orthorhombic Al₃B₂As₃S₃ (Fddd), S interstitial (Sᵢ), under the most favorable growth conditions for the defect
functional: ML-r²SCAN with HSE06 band edges
remark: further charges may be stable
formation energy with the Fermi level at midgap: 2.28 eV

a-Si-Zn-B-O-N (cation ratio Si:Zn:B = 44:34:22, N/(N+O) = 0.29)
functional: ML-r²SCAN with HSE06's shift
remark: a learned potential made the glass; this method failed a lab check
estimated Tauc band gap: 4.32 eV